Output of a DFT surrogate for known or invented materials (not first-principles results):

At the ML-r2SCAN+rVV10 with HSE06 band edges level, NaCl-type KH(110) covered by cubic GaSb(110) shows a VBO (film − the substrate) of 3.17 eV. At the ML-r2SCAN+rVV10 with HSE06 band edges level, cubic Mg2Sn(111) covered by SiO2(100) [P41212] shows a VBO (film − the substrate) of -5.07 eV. At the ML-r2SCAN+rVV10 with HSE06 band edges level, cubic BaZrO3(110) covered by tetragonal K2MgH4(001) shows a VBO (film − the substrate) of 1.93 eV. At the ML-r2SCAN+rVV10 with HSE06 band edges level, hexagonal WSe2(0001) covered by cubic Xe(110) shows a VBO (film − the substrate) of -2.99 eV. At the ML-r2SCAN+rVV10 with HSE06 band edges level, monoclinic Ba2Bi2O5(100) covered by tetragonal BaCu2O2(100) shows a VBO (film − the substrate) of 0.86 eV. At the ML-r2SCAN+rVV10 with HSE06 band edges level, cubic ZrO2(110) covered by tetragonal Ba2CaWO6(112) shows a VBO (film − the substrate) of -0.22 eV. According to ML-r2SCAN+rVV10 with HSE06 band edges, cubic ErAuSn(110) covered by trigonal Se(10-10) (remark: 4f levels left out) has a VBO (film − the substrate) of -0.63 eV. According to ML-r2SCAN+rVV10 with HSE06 band edges, tetragonal Cu2HgSiTe4(103) covered by hexagonal GaN(11-20) has a VBO (film − the substrate) of -1.56 eV.